formula	space group	case	method	defect formation enthalpy ΔHf [eV]
Ti3MgCeN6	No. 36	v_N^{×}, N-rich conditions	ML-r2SCAN	0.77